Output of a DFT surrogate for possibly hypothetical materials.

## Zr2Ru4Ir2B (I4/mmm)
ML-DFT (r2SCAN) results
transverse speed of sound: 3.3 km s⁻¹

## trigonal Cs₃CeGe₆Rh₂Au (P3₂21, trigonal)
ML-DFT (r2SCAN) results
slope of Eg versus pressure: -6 meV/GPa